Surrogate-model predictions for known or invented materials (not simulated directly)

Fe3Al on amorphous Al2O3 was studied in ML-r²SCAN (remark: a learned potential made the glass), where its unrelaxed work of adhesion equals 1.8 J/m2. Within ML-r²SCAN, crystalline MoSiC2 on amorphous HfO2 with 7 O/nm² between them (remark: a learned potential made the glass) is found to have an unrelaxed work of adhesion of 3.0 J/m2. a-Al2O3 covered by Zr3Sn was studied in ML-r²SCAN (remark: a learned potential made the glass), where its unrelaxed work of adhesion equals 1.9 J/m2. Within ML-r²SCAN, AlCu on amorphous HfO2 (remark: a learned potential made the glass) is found to have an unrelaxed work of adhesion of 1.9 J/m2. Within ML-r²SCAN, Sb3Ir on amorphous ZrO2 (remark: a learned potential made the glass) is found to have an unrelaxed work of adhesion of 0.3 J/m2. Within ML-r²SCAN, Hf3Au on amorphous SiO2 (remark: a learned potential made the glass) is found to have an unrelaxed work of adhesion of 2.4 J/m2. Within ML-r²SCAN, a-SiO2 covered by SbNi (remark: a learned potential made the glass) is found to have an unrelaxed work of adhesion of 0.0 J/m2. Within ML-r²SCAN, a-HfO2 covered by crystalline BiLu (remark: a learned potential made the glass) is found to have an unrelaxed work of adhesion of 2.2 J/m2. a-HfO2 covered by largely disordered PtY, interfacial oxygen 4.5 nm⁻² was studied in ML-r²SCAN (remark: a learned potential made the glass), where its unrelaxed work of adhesion equals 3.7 J/m2. Within ML-r²SCAN, a-HfO2 covered by CrTi, interfacial oxygen 4.5 nm⁻² (remark: a learned potential made the glass) is found to have an unrelaxed work of adhesion of 3.7 J/m2. a-Al2O3 covered by crystalline Hf3AlC4 was studied in ML-r²SCAN (remark: a learned potential made the glass), where its unrelaxed work of adhesion equals 3.0 J/m2. a-SiO2 covered by crystalline MoTaN2 was studied in ML-r²SCAN (remark: a learned potential made the glass), where its unrelaxed work of adhesion equals 0.7 J/m2. crystalline WV on amorphous Al2O3 with 7 O/nm² between them was studied in ML-r²SCAN (remark: a learned potential made the glass), where its unrelaxed work of adhesion equals 1.8 J/m2. Mn3Pt on amorphous SiO2 was studied in ML-r²SCAN (remark: a learned potential made the glass), where its unrelaxed work of adhesion equals 0.9 J/m2. Within ML-r²SCAN, a-SiO2 covered by largely disordered Hf3Ca (remark: a learned potential made the glass) is found to have an unrelaxed work of adhesion of 3.9 J/m2. Within ML-r²SCAN, a-Al2O3 covered by Al3Au, interfacial oxygen 7 nm⁻² (remark: a learned potential made the glass) is found to have an unrelaxed work of adhesion of 3.0 J/m2. Within ML-r²SCAN, a-HfO2 covered by HfTa (remark: a learned potential made the glass) is found to have an unrelaxed work of adhesion of 3.7 J/m2. a-HfSiO4 covered by Bi3Ir was studied in ML-r²SCAN (remark: a learned potential made the glass), where its unrelaxed work of adhesion equals 0.1 J/m2. Within ML-r²SCAN, Rh3Ti on amorphous Al2O3 with 2 O/nm² between them (remark: a learned potential made the glass) is found to have an unrelaxed work of adhesion of 2.4 J/m2. GaAg on amorphous ZrO2 was studied in ML-r²SCAN (remark: a learned potential made the glass), where its unrelaxed work of adhesion equals 0.6 J/m2. Pb3Ca on amorphous ZrO2 with 4.5 O/nm² between them was studied in ML-r²SCAN (remark: a learned potential made the glass), where its unrelaxed work of adhesion equals 3.1 J/m2. Ru3Mn on amorphous Al2O3 with 4.5 O/nm² between them was studied in ML-r²SCAN (remark: a learned potential made the glass), where its unrelaxed work of adhesion equals 1.7 J/m2. a-HfO2 covered by crystalline W3Tc, interfacial oxygen 2 nm⁻² was studied in ML-r²SCAN (remark: a learned potential made the glass), where its unrelaxed work of adhesion equals 2.9 J/m2. Within ML-r²SCAN, a-Al2O3 covered by crystalline ReTi (remark: a learned potential made the glass) is found to have an unrelaxed work of adhesion of 3.7 J/m2.